A machine-learned model estimated all of the following values to approximate the stated functional; they are not calculations or measurements. Some random noise has been added.

Estimated relaxed film-substrate work of separation for the TiN (001)/Ta$_2$C (01-12) (anti-CdI2 structure) interface with 0.19 ML of Cl (remark: this method has passed no lab check, and failed one on pairs that react) (ML-r2SCAN+rVV10): about 0.53 J/m^2.
The segregation energy per dopant atom for an extra Co atom between lattice sites at the junction of BaSi$_6$ (relaxed from COD 8103027) and Si (100) (remark: an idealized interface), according to ML-r2SCAN meta-GGA, is -0.59 eV.
Using ML-r2SCAN meta-GGA, we find that the minimum segregation energy (interface minus semiconductor interior, at the most favourable site) for the vanadium interstitial at the interface of Ge (100) with an overlayer of Er$_5$Si$_3$ (remark: an idealized interface) is about -1.9 eV.
Q: What is the ML-r2SCAN meta-GGA solute segregation energy (energy with the dopant at its preferred interface site less that with it in the semiconductor) for interstitial H located at the Ge (110)/Yb boundary (remark: an idealized interface)? A: -1.21 eV.
